Values estimated by a neural network for possibly hypothetical materials (not calculations):

[ML-r2SCAN meta-GGA] Ga₂Mn₄MoCr (P4/mmm, #123): ρλ figure of merit along the worst transport axis = 21 ×10⁻¹⁶ Ω m²
[ML-r2SCAN meta-GGA] PdAuMgZn (F-43m, #216): absorption cross section per particle volume (C_abs/V) for a small sphere immersed in water, 700 to 1350 nm = 0.77 μm²/μm³
[ML-r2SCAN meta-GGA] Au3Si (I4/mmm): max. plasma freq. = 5.7 eV
[ML-r2SCAN+U+rVV10] CdUI6 (P-31m): ΔE to next CB (same spin) = 0.0 eV